Estimated by a model fitted to DFT

Pnma NiGe(001) on Pm-3m YbIn(100) / ML-estimated r2SCAN+rVV10 / work of separation 2.3 J m⁻²
Pt(001) in contact with WSi-terminated W₅Si₃(110) / ML-estimated r2SCAN+rVV10 (remark: this method has passed no lab check, and failed one on pairs that react) / work of separation 5.4 J m⁻²
tetragonal FePd(001)/orthorhombic Ru₂Si(100) interface / ML-estimated r2SCAN+rVV10 / work of separation 5.8 J m⁻²
tetragonal Ta₃B₂(110)/cubic Na₂S(110) interface / ML-estimated r2SCAN+rVV10 (remark: this method failed a lab check: work of separation) / work of separation 1.5 J m⁻²
orthorhombic RuB₂(001)/cubic Au(100) interface / ML-estimated r2SCAN+rVV10 / work of separation 3.1 J m⁻²
orthorhombic Li₂PdO₂(001)/trigonal Mg₃Nb₆O₁₁(101̄0) interface / ML-estimated r2SCAN+rVV10 / work of separation 1.4 J m⁻²
TiSi₂(010) (Cmcm)/cubic HoMg(100) interface / ML-estimated r2SCAN+rVV10 / work of separation 3.1 J m⁻²
TaN(101̄0) (P6̄m2)/tetragonal CuAl₂(101) interface / ML-estimated r2SCAN+rVV10 / work of separation 2.2 J m⁻²
orthorhombic TlF(100)/orthorhombic AlInN₂(010) [wurtzite (10-10)] interface / ML-estimated r2SCAN+rVV10 / work of separation 0.7 J m⁻²
cubic VRh₃(111)/cubic SrF₂(111) interface / ML-estimated r2SCAN+rVV10 (remark: this method failed a lab check: work of separation) / work of separation 0.7 J m⁻²
cubic TiRu(100)/orthorhombic Nb₂B₃(111) interface / ML-estimated r2SCAN+rVV10 / work of separation 4.3 J m⁻²
monoclinic ZnWO₄(111)/cubic PbTe(110) interface / ML-estimated r2SCAN+rVV10 / work of separation 0.5 J m⁻²
tetragonal CuAl₂(101)/tetragonal SmSF(001) interface / ML-estimated r2SCAN+rVV10 (remark: this method failed a lab check: work of separation) / work of separation 1 J m⁻²
tetragonal Nb₅Si₃(100)/hexagonal YCo₅(101̄0) interface / ML-estimated r2SCAN+rVV10 / work of separation 4.5 J m⁻²
trigonal Ta₂N(112̄1̄)/cubic Na(110) interface / ML-estimated r2SCAN+rVV10 / work of separation 1.2 J m⁻²
Fm-3m Co(100) on P-6m2 NbN(10-10) / ML-estimated r2SCAN+rVV10 / work of separation 3.2 J m⁻²